Properties predicted by machine learning for materials that may not exist (not calculations)

When bilayer ThTe3 is calculated with ML-r2SCAN+rVV10 (remark: this method failed a lab check), the work of separation is 0.294 J/m². When O on Cl's site in Cs2NaErCl6 (Fm-3m) (in the growth that favours it most) is calculated with ML-r2SCAN+rVV10 with HSE06 band edges (remark: further charges may be stable), the formation energy with Fermi level in mid gap is 1.30 eV. When titanium-boron-hydrogen glass (4 at.% Ti, 81 at.% B and 15 at.% H, 1.426 g/cm3) is calculated with ML-r2SCAN+rVV10 (remark: a learned potential made the glass), the Young's modulus is 95 GPa. When CsVHAlP2O9 (P-1) is calculated with ML-r2SCAN+U, the mean electron effective mass is 18.3 electron masses. We ran ML-r2SCAN meta-GGA on a (021) slab of Sc5W3N2 (Ibam) and found that its work function is 3.30 eV. When Rh3Bi5Co2Mg5O30 (P3) is calculated with ML-r2SCAN meta-GGA, the bulk modulus is 133 GPa. When CuCd2ZnO4 (P-1) is calculated with ML-r2SCAN meta-GGA, the electronic permittivity by r2SCAN is 5.96. When silver-hafnium-tellurium glass (22 at.% Ag, 17 at.% Hf and 61 at.% Te) is calculated with ML-r2SCAN+rVV10 (remark: a learned potential made the glass), the density is 7.63 g/cm³. We ran ML-r2SCAN+rVV10 with HSE06 band edges on monolayer GaS on Mo(111) (remark: this method failed a lab check) and found that its electron barrier is 1.00 eV. When ordered Sr0.5Ca0.5O (P4/mmm) is calculated with ML-r2SCAN meta-GGA, the hole mass is 1.21 m_e. We ran ML-r2SCAN meta-GGA on Mo6RhTa2 (C2/m) and found that its formation energy is -0.09 eV per atom. We ran ML-RPBE on a (0001) slab of MoTaCN (P3m1) and found that its adsorption energy of N by RPBE is -0.65 eV. We ran ML-r2SCAN meta-GGA on a (301) slab of InAg5Y (Pnma) and found that its work function is 4.05 eV. When LaNaGeO4 (Pnma) is calculated with ML-r2SCAN meta-GGA (remark: without LO-TO splitting), the highest zone-center phonon frequency is 810 cm⁻¹. When tetragonal BaHfN2(001) with a hexagonal Dy(0001) overlayer is calculated with ML-r2SCAN+rVV10 with HSE06 band edges (remark: this method failed a lab check; 4f levels left out), the electron barrier is 0.11 eV. We ran ML-r2SCAN+rVV10 on 1L-WSi2N4 in contact with Os(10-10) and found that its unrelaxed work of separation is 0.55 J/m².